amorphous B43N29Ba28 oxide | ML-r²SCAN+rVV10 (remark: a learned potential made the glass) | Young's modulus: 37.3 GPa